Rough figures, taken from calculations and perturbed at random.

The approximate r2SCAN with HSE06 band edges value of the Φ$_{Bp}$ for TaGe2 on Ge(110) is -0.73 eV.
When the ZnO (000$\bar{1}$)–MoN interface (remark: this method failed its lab check) is treated with approximate r2SCAN with HSE06 band edges, the Φ$_{Bp}$ is about 1.6 eV.
We consider crystalline MgTa on amorphous Al2O3 with 7 O/nm² between them (remark: a learned potential made the glass; doubtful), for which the approximate r2SCAN with HSE06 band edges Φ$_{Bp}$ is 5.17 eV.
For the ZnO (0001)–PtSn$_2$ interface (remark: this method failed its lab check), we find the approximate r2SCAN with HSE06 band edges Φ$_{Bp}$ to be about 3.1 eV.
The Φ$_{Bp}$ that approximate r2SCAN with HSE06 band edges assigns to the a-HfO$_2$–crystalline ZrAlC$_2$ interface (remark: a learned potential made the glass; doubtful) is about 4.9 eV.
In the case of LaZn5 on 6H-SiC(0001) (remark: this method failed its lab check), the Φ$_{Bp}$ from approximate r2SCAN with HSE06 band edges is 1.87 eV.
Within approximate r2SCAN with HSE06 band edges, the Φ$_{Bp}$ for the InGaAs$_2$ (001)–HfCo interface (remark: this method failed its lab check) comes to about 0.07 eV.
The short answer is that the approximate r2SCAN with HSE06 band edges Φ$_{Bp}$ for the a-ZrO$_2$–crystalline MoTiN$_2$ interface, interfacial oxygen 2 nm⁻² (remark: a learned potential made the glass; doubtful) is 4.4 eV.
For the Φ$_{Bp}$ of the Si (111)–Y$_5$Si$_3$ interface (remark: this method failed its lab check), approximate r2SCAN with HSE06 band edges yields about 1.0 eV.
Next is the Si (110)–Ni$_3$Si interface, with Te segregated at the interface (remark: this method failed its lab check), where approximate r2SCAN with HSE06 band edges puts the Φ$_{Bp}$ at 0.88 eV.
What does approximate r2SCAN+rVV10 with HSE06 band edges give for the Φ$_{Bp}$ of CsCl-type ThTe (100)/monoclinic TaON (111) (remark: this method failed a lab check: a barrier's change between two metals on one substrate)? 2.72 eV.
